# Learned estimates of DFT results for real and hypothetical materials

[ML-r²SCAN with HSE06 band edges] hexagonal BaAl(BO3)F2 in P-62c, Rb-for-Ba substitution (Rb_Ba), in the growth that favours it most (remark: further charges may be stable): E_form (EF at midgap) = -0.42 eV
[ML-r²SCAN with HSE06 band edges] rhombohedral LiTaO3 in R3c, vacancy on the O sublattice (V_O), in the growth that favours it most (remark: further charges may be stable): E_form (EF at midgap) = -0.87 eV
[ML-r²SCAN with HSE06 band edges] MgSiO3 in Pbca, Li on Mg's site, in the growth that favours it most (remark: further charges may be stable): E_form (EF at midgap) = -0.10 eV
[ML-r²SCAN+rVV10 with HSE06 band edges] orthorhombic BaZnSe2 in Pna2_1, K-for-Ba substitution (K_Ba), in the growth that favours it most (remark: further charges may be stable): E_form (EF at midgap) = -0.35 eV
[ML-r²SCAN with HSE06 band edges] tetragonal Be2GeSnAs4 in I-4, Cu-for-Sn substitution (Cu_Sn), in the growth that favours it most (remark: further charges may be stable): E_form (EF at midgap) = 1.31 eV
[ML-r²SCAN with HSE06 band edges] NaNbO2 in P-6m2, F on Nb's site, in the growth that favours it most (remark: further charges may be stable): E_form (EF at midgap) = 3.28 eV
[an ML model of the study of a defect (r²SCAN, against HSE06's band edges)] orthorhombic BiTaO4 in Pnna, H interstitial defect (H_i) (remark: further charges may be stable): defect formation energy for a midgap Fermi level, minimized over the allowed atomic chemical potentials = 0.17 eV
[ML-r²SCAN+rVV10 with HSE06 band edges] Be4BPS4 in Pmn21, Sc on P's site, in the growth that favours it most (remark: further charges may be stable): E_form (EF at midgap) = 4.07 eV
[ML-r²SCAN with HSE06 band edges] rhombohedral In6TeO12 in R-3, La-for-O substitution (La_O), in the growth that favours it most (remark: further charges may be stable): E_form (EF at midgap) = 3.17 eV
[ML-r²SCAN+rVV10 with HSE06 band edges] SiO2 in P21/c, Nb on Si's site, in the growth that favours it most (remark: further charges may be stable): E_form (EF at midgap) = 1.88 eV
[ML-r²SCAN with HSE06 band edges] monoclinic YIn2Ge2Bi3O13 in C2/m, Br-for-O substitution (Br_O), in the growth that favours it most (remark: further charges may be stable): E_form (EF at midgap) = 2.09 eV
[ML-r²SCAN+rVV10 with HSE06 band edges] orthorhombic SiAs2 in Pbam, Sn-for-As substitution (Sn_As), in the growth that favours it most (remark: further charges may be stable): E_form (EF at midgap) = 0.74 eV
[ML-r²SCAN with HSE06 band edges] columbite-type ZnV2O6, interstitial vanadium, in the growth that favours it most (remark: further charges may be stable): E_form (EF at midgap) = -0.28 eV
[ML-r²SCAN with HSE06 band edges] AgTaO3 in Cmcm, V on Ta's site, in the growth that favours it most (remark: further charges may be stable): E_form (EF at midgap) = 1.22 eV
[ML-r²SCAN with HSE06 band edges] BaCaNiF6 in P-31c, F vacancy, in the growth that favours it most (remark: further charges may be stable): E_form (EF at midgap) = 1.06 eV
[ML-r²SCAN+rVV10 with HSE06 band edges] hexagonal InSb in P6_3mc, Mg-for-In substitution (Mg_In), in the growth that favours it most (remark: further charges may be stable): E_form (EF at midgap) = 0.34 eV
[ML-r²SCAN with HSE06 band edges] tetragonal CuInS2 in I-42d, S on the In site (S_In), in the growth that favours it most (remark: further charges may be stable): E_form (EF at midgap) = 2.08 eV
[ML-r²SCAN+rVV10 with HSE06 band edges] Na6Ge2Se7 in C2/c, Se vacancy, in the growth that favours it most (remark: further charges may be stable): E_form (EF at midgap) = 0.92 eV
[ML-r²SCAN+rVV10 with HSE06 band edges] rhombohedral Li3S2 in R-3, H interstitial defect (H_i), in the growth that favours it most (remark: further charges may be stable): E_form (EF at midgap) = 1.51 eV
[ML-r²SCAN with HSE06 band edges] monoclinic Sr2YSbO6 in P2_1/c, Cl-for-O substitution (Cl_O), in the growth that favours it most (remark: further charges may be stable): E_form (EF at midgap) = 2.04 eV
[ML-r²SCAN+rVV10 with HSE06 band edges] NbS4 in C2/c, O on S's site, in the growth that favours it most (remark: further charges may be stable): E_form (EF at midgap) = 1.47 eV
[an ML model of the study of a defect (r²SCAN, against HSE06's band edges)] cubic InAl3As4 in P-43m, Si-for-Al substitution (Si_Al) (remark: further charges may be stable): defect formation energy for a midgap Fermi level, minimized over the allowed atomic chemical potentials = 0.42 eV
[ML-r²SCAN with HSE06 band edges] monoclinic Ca3Ga2P4 in C2/c, Cu-for-Ga substitution (Cu_Ga), in the growth that favours it most (remark: further charges may be stable): E_form (EF at midgap) = 0.48 eV
[ML-r²SCAN with HSE06 band edges] rhombohedral RbDyO2 in R-3m, Tm-for-Dy substitution (Tm_Dy), in the growth that favours it most (remark: further charges may be stable): E_form (EF at midgap) = 0.06 eV